1. Sr3Rh2O9 [R-3c], (01-12) surface: ML-DFT-r2SCAN ionisation energy 6.1 eV
2. monoclinic TiMnPr₂O₆ [P2₁/c], (010) surface: ML-DFT-r2SCAN (remark: 4f levels left out) ionisation energy 4.5 eV
3. tetragonal CdSiP₂ [I-42d], (110) surface: ML-DFT-r2SCAN ionisation energy 5.8 eV
4. α-TaPO₅, (001) surface: ML-r2SCAN+U+rVV10 ionisation energy 9.2 eV
5. AlBO3 [C2/c], (110) surface: ML-r2SCAN+rVV10 ionisation energy 7.6 eV
6. tetragonal GaLiSiS₄ [I-4], (110) surface: ML-DFT-r2SCAN ionisation energy 6.6 eV
7. rhombohedral Al₂ZnO₄ [R-3], (0001) surface: ML-DFT-r2SCAN ionisation energy 6.2 eV
8. tetragonal SnZnO₃ [P4mm], (100) surface: ML-r2SCAN+U+rVV10 ionisation energy 6.9 eV
9. orthorhombic Ta₃GaBa₃Cs₂O₁₃ [Cmcm], (110) surface: ML-r2SCAN+rVV10 ionisation energy 4.5 eV
10. triclinic ordered Ga₀.₅Al₁.₅Te₃ [P-1], (11-1) surface: ML-r2SCAN+rVV10 ionisation energy 5.5 eV
11. orthorhombic YGd₂H₃O₃ [Imm2], (110) surface: ML-DFT-r2SCAN ionisation energy 5.2 eV
12. rhombohedral CdBr₂ [R-3m], (10-14) surface: ML-DFT-r2SCAN ionisation energy 7.2 eV